According to an ML model of a dielectric-dependent hybrid + SOC, PbTiO3/Sr0.5Pb0.5SnO3 on SrSnO3(001) (remark: this method failed a lab check) has a CBO (Sr0.5Pb0.5SnO3 relative to PbTiO3) of 0.3 eV.

At the ML model of a dielectric-dependent hybrid + SOC level, the PbTiO3/Ba0.5Sr0.5TiO3 interface, strained to CaHfO3 (001) (remark: this method failed a lab check) shows a CBO (Ba0.5Sr0.5TiO3 relative to PbTiO3) of 0.0 eV.

At the ML model of a dielectric-dependent hybrid + SOC level, the LaInO3/Ba0.5Pb0.5SnO3 interface, strained to PbSnO3 (001) (remark: this method failed a lab check) shows a CBO (Ba0.5Pb0.5SnO3 relative to LaInO3) of -2.0 eV.

At the ML model of a dielectric-dependent hybrid + SOC level, the KNb0.25Sb0.75O3/PbHfO3 interface, strained to Sr0.5Pb0.5HfO3 (001) (remark: this method failed a lab check) shows a CBO (PbHfO3 relative to KNb0.25Sb0.75O3) of 2.1 eV.

According to an ML model of a dielectric-dependent hybrid + SOC, the PbTiO3/Ba0.5Sr0.5ZrO3 interface, strained to KNb0.5Sb0.5O3 (001) (remark: this method failed a lab check) has a CBO (Ba0.5Sr0.5ZrO3 relative to PbTiO3) of 1.7 eV.

According to an ML model of a dielectric-dependent hybrid + SOC, CaZrO3/Ba0.5Pb0.5Sn0.25Ti0.75O3 on SrTiO3(001) (remark: this method failed a lab check) has a CBO (Ba0.5Pb0.5Sn0.25Ti0.75O3 relative to CaZrO3) of -2.3 eV.

At the ML model of a dielectric-dependent hybrid + SOC level, the β-(In0.125Ga0.875)2O3/β-(Al0.375Ga0.625)2O3 interface, strained to β-In0.25Ga1.75O3 (001) (remark: this method failed a lab check) shows a CBO (β-Al0.75Ga1.25O3 relative to β-In0.25Ga1.75O3) of 0.7 eV.

At the ML model of a dielectric-dependent hybrid + SOC level, the β-(Al0.625Ga0.375)2O3/β-(Al0.75In0.25)2O3 interface, strained to β-Al1.25Ga0.75O3 (−201) (remark: this method failed a lab check) shows a CBO (β-Al1.5In0.5O3 relative to β-Al1.25Ga0.75O3) of -0.2 eV.

According to an ML model of a dielectric-dependent hybrid + SOC, the BaTiO3/SrHfO3 interface, strained to PrScO3 (001) (remark: this method failed a lab check) has a CBO (SrHfO3 relative to BaTiO3) of 2.4 eV.

According to an ML model of a dielectric-dependent hybrid + SOC, the Sr0.5Pb0.5ZrO3/SrZrO3 interface, strained to CaHfO3 (001) (remark: this method failed a lab check) has a CBO (SrZrO3 relative to Sr0.5Pb0.5ZrO3) of 0.4 eV.

At the ML model of a dielectric-dependent hybrid + SOC level, CaSnO3/PbZrO3 on PrScO3(001) (remark: this method failed a lab check) shows a CBO (PbZrO3 relative to CaSnO3) of 0.2 eV.

At the ML model of a dielectric-dependent hybrid + SOC level, the β-Al1.5In0.25Ga0.25O3/β-(Al0.625Ga0.375)2O3 interface, strained to β-Al1.25In0.5Ga0.25O3 (−201) (remark: this method failed a lab check) shows a CBO (β-Al1.25Ga0.75O3 relative to β-Al1.5In0.25Ga0.25O3) of 0.0 eV.

According to an ML model of a dielectric-dependent hybrid + SOC, the K0.5Na0.5Ta0.5Sb0.5O3/LaGaO3 interface, strained to CaZr0.5Ge0.5O3 (001) (remark: this method failed a lab check) has a CBO (LaGaO3 relative to K0.5Na0.5Ta0.5Sb0.5O3) of 0.8 eV.

According to an ML model of a dielectric-dependent hybrid + SOC, BaHf0.5Ge0.5O3/LaSc0.5Lu0.5O3 on Ba0.5Pb0.5Sn0.5Ti0.5O3(001) (remark: this method failed a lab check) has a CBO (LaSc0.5Lu0.5O3 relative to BaHf0.5Ge0.5O3) of 0.6 eV.

According to an ML model of a dielectric-dependent hybrid + SOC, β-Al1.25In0.5Ga0.25O3/β-Al1.5Ga0.5O3 on β-AlGaO3(010) (remark: this method failed a lab check) has a CBO (β-Al1.5Ga0.5O3 relative to β-Al1.25In0.5Ga0.25O3) of 1.3 eV.

At the ML model of a dielectric-dependent hybrid + SOC level, Ba0.5Pb0.5TiO3/KTaO3 on SrTiO3(001) (remark: this method failed a lab check) shows a CBO (KTaO3 relative to Ba0.5Pb0.5TiO3) of 0.2 eV.